Task: estimate the ML-r²SCAN result for the copper platinum sulfide CuPtS2 in P42/m.
Answer: bulk modulus B_0 115 GPa